We used a machine-learned model to estimate what the named method would give for every value below; these are not calculations or measurements. Some random noise has been added.

In surrogate r2SCAN, the relaxed film-substrate work of separation associated with the Co(0001)-on-Ta2O5(100) (B-type pentoxide structure) interface carrying S at 0.13 monolayer coverage (remark: not checked against measurements) is 0.0 J/m².
Estimated separation energy per unit area (after relaxation, impurity kept on the side that minimizes the energy) for an overlayer of Pd(111) on S-ended 211 MAX-type Ti2SC(0001) with 0.56 ML of F at the buried interface (remark: this method has passed no lab check, and failed one on pairs that react) (surrogate r2SCAN+rVV10): 0.25 J/m².
Turning to a layer of TiN(001) on a substrate of caesium chloride-type RuSi(110) with 3.7 atoms of B per square nanometre sandwiched between them (remark: not checked against measurements), the surrogate r2SCAN work of separation (relaxed, with the impurity staying on whichever surface gives the lower energy) amounts to about 2.1 J/m2.
For the interface between Pt(111) and SrF2(110) (fluorite structure) containing Ti at 0.82 monolayer coverage (remark: this method failed a lab check: a work of adhesion's change between two substrates), we find the surrogate r2SCAN+rVV10 work of separation (relaxed separated slabs minus the joined interface, per unit area, with the impurity on its preferred side) to be about 1.3 J/m2.
Here the relaxed film-substrate work of separation for the Fe(110)/B-ended aluminium diboride-type TiB2(0001) stack with Cl impurities at 6.3e14 cm⁻² between the layers (remark: this method has passed no lab check, and failed one on pairs that react) is given by surrogate r2SCAN+rVV10 as 1.3 J/m2.
The entry for the Al(001)-on-ReB2(10-10) (rhenium diboride structure) interface carrying S at 12.3 atoms per nm² (remark: this method has passed no lab check, and failed one on pairs that react) records the surrogate r2SCAN+rVV10 separation energy per unit area (after relaxation, impurity kept on the side that minimizes the energy) as 1.66 J/m2.
In surrogate r2SCAN, the relaxed work of separation associated with the Sb(0001)/Sr-ended SrMoO3(001) (cubic perovskite structure) junction incorporating a sheet density of 1.4e15 P atoms per cm² (remark: not checked against measurements) is 0.32 J/m².
With surrogate r2SCAN, the relaxed work of separation (impurity left on the energetically preferred surface) for W(110) on Hf-ended HfB2(0001) (aluminium diboride structure) with 12.9 H atoms per square nanometre where the two meet (remark: not checked against measurements) is 2.8 J/m2.
Modelling Sn(100) on wurtzite-type ZnO(10-10) with 6.0e14 Al atoms per square centimetre between them (remark: not checked against measurements) with surrogate r2SCAN, one finds that the interfacial work of separation (both surfaces relaxed, impurity retained by the one that binds it more strongly) is 1.00 J/m².
With surrogate r2SCAN+rVV10, the relaxed separation work for Tl(0001) on MnP-type PtSi(011) with 13.7 atoms/nm² of N between them (remark: this method has passed no lab check, and failed one on pairs that react) is 0.5 J/m².
For the relaxed work of adhesion of a layer of Pd(111) on a substrate of MoO2(-101) (tugarinovite structure) with 1.4e15 C atoms per square centimetre sandwiched between them (remark: this method has passed no lab check, and failed one on pairs that react), surrogate r2SCAN+rVV10 yields 1.0 J/m2.
